Estimated by a model fitted to DFT

hexagonal Ta4AlC3 (0001) grown on hexagonal PdTe (10-10); estimated r2SCAN+rVV10; work per unit area to separate the interface into two free surfaces 3.08 J/m²
Li(110) on TaN(11−20) (ε-TaN structure); estimated r2SCAN+rVV10 (remark: this method has passed no lab check, and failed one on pairs that react); reversible work per unit area to separate the interface into two free surfaces 2.15 J/m²
P-6m2 WN(10-10) on I4/mcm CuAl2(101); estimated r2SCAN+rVV10; work per unit area to separate the interface into two free surfaces 2.12 J/m²
Pnma TiB(101) on Fddd TiGe2(111); estimated r2SCAN+rVV10; work per unit area to separate the interface into two free surfaces 3.7 J/m²
I4/mcm W2B(001) on Fd-3m Si(100); estimated r2SCAN+rVV10 (remark: this method failed a lab check: work of separation); work per unit area to separate the interface into two free surfaces 4.49 J/m²
fcc Rh (110) grown on trigonal BeF2 (10-11); estimated r2SCAN+rVV10 (remark: this method failed a lab check: work of separation); work per unit area to separate the interface into two free surfaces 0.71 J/m²
P63/mmc BaAgSb(10-10) on P2/c ScTaO4(010); estimated r2SCAN+rVV10; work per unit area to separate the interface into two free surfaces 0.61 J/m²
Fm-3m HfN(100) on Pnma LaScO3(001); estimated r2SCAN+rVV10 (remark: this method failed a lab check: work of separation); work per unit area to separate the interface into two free surfaces 2.26 J/m²
fcc Cu (111) grown on β′-NbRu (110); estimated r2SCAN+rVV10; work per unit area to separate the interface into two free surfaces 3.95 J/m²
orthorhombic NiGe (011) grown on rhombohedral Sr3P2O8 (01-15); estimated r2SCAN+rVV10 (remark: this method failed a lab check: work of separation); work per unit area to separate the interface into two free surfaces 0.77 J/m²
L12 ScRh3 (100) grown on tetragonal Bi2OS2 (001); estimated r2SCAN+rVV10 (remark: this method failed a lab check: work of separation); work per unit area to separate the interface into two free surfaces 2.78 J/m²
cubic Si (100) grown on orthorhombic La3TaO7 (100); estimated r2SCAN+rVV10; work per unit area to separate the interface into two free surfaces 1.43 J/m²
rock-salt ThP (100) grown on CsCl-type NdZn (100); estimated r2SCAN+rVV10; work per unit area to separate the interface into two free surfaces 1.8 J/m²
CuAu (101) coating on Sb2O3 (100) (valentinite type); estimated r2SCAN+rVV10 (remark: this method failed a lab check: a work of adhesion's change between two substrates); reversible work per unit area to separate the interface into two free surfaces 0.47 J/m²
A15 Nb3Au (111) grown on fcc Pt (111); estimated r2SCAN+rVV10; work per unit area to separate the interface into two free surfaces 5.22 J/m²
tetragonal Mo5Ge3 (101) grown on hcp Os (0001); estimated r2SCAN+rVV10; work per unit area to separate the interface into two free surfaces 4.9 J/m²
monoclinic NbSb2 (20-1) grown on cubic MgAg (100); estimated r2SCAN+rVV10; work per unit area to separate the interface into two free surfaces 1.7 J/m²
trigonal HfS2 (0001) grown on tetragonal CaHCl (001); estimated r2SCAN+rVV10; work per unit area to separate the interface into two free surfaces 0.23 J/m²
cubic YPt3 (100) grown on cubic MgAu (100); estimated r2SCAN+rVV10; work per unit area to separate the interface into two free surfaces 3.84 J/m²
tetragonal InBi (001) grown on A15 Cr3Si (100); estimated r2SCAN+rVV10; work per unit area to separate the interface into two free surfaces 1.93 J/m²
cubic SiGe (110) grown on rhombohedral ZnPtF6 (01-12); estimated r2SCAN+rVV10; work per unit area to separate the interface into two free surfaces 1.57 J/m²
tetragonal Sn (101) grown on fcc Al (111); estimated r2SCAN+rVV10; work per unit area to separate the interface into two free surfaces 1.22 J/m²
fcc Pt (100) grown on cubic PtAl (110); estimated r2SCAN+rVV10; work per unit area to separate the interface into two free surfaces 4.35 J/m²
bcc V (111) grown on cubic TaN (100); estimated r2SCAN+rVV10; work per unit area to separate the interface into two free surfaces 4.48 J/m²